formula  symmetry  system  theory  result
As1 In2 O8 V1  #51  -  ML-r2SCAN  elastic constant C12 68 GPa
ZrNi4P2  P42/mnm  -  ML-r2SCAN  reflectance at 450 nm 43 %
O4 P1 Sm1  #54  at T = 300 K  ML-r2SCAN+rVV10  median lifetime of the phonons responsible for heat conduction 8 ps
ordered FrTe0.5S4.5C2  #2  -  ML-r2SCAN+rVV10  vibrational contribution to the free energy at 100 K 52 meV per atom